Approximate values from a learned model for real and hypothetical materials (not simulated directly)

ML-r2SCAN + spin-orbit coupling run on Ba1 O4 Zn2 (I41/a) finished: conduction-band spin splitting = 0.0 meV
ML-r2SCAN+rVV10 run on Au3 K1 P3 Sb2 Se7 (Pca21) finished: net magnetic moment μ = 0.000 Bohr magnetons per atom
ML-r2SCAN run on Be3 Ca6 O11 Zr1 (C2221) finished: bandgap (r2SCAN, SOC not included) = 4.56 eV
ML-r2SCAN run on Ba2 Cl1 Mn1 O7 Si2 (P4bm) finished: Young's modulus (Y) = 111 GPa
ML-r2SCAN+rVV10 run on Al1 Ta2 Te4 (Imm2) finished: energy of the lowest-lying plasmon = 18.6 eV
ML-r2SCAN run on Rh2 Ti1 (Pnma) finished: P-wave velocity VP = 5.80 km/s
ML-r2SCAN + spin-orbit coupling run on SiNaO(AsO4) (C2/c) finished: VB spin-splitting coefficient α = 0.0000 eV Å
ML-HSE06 + spin-orbit coupling run on junction between In0.5625Ga0.4375As0.5625P0.4375 and ZnTe0.0625S0.9375 on a (001) Zn0.75Mg0.25S substrate finished: estimated bandgap of the second layer = 2.84 eV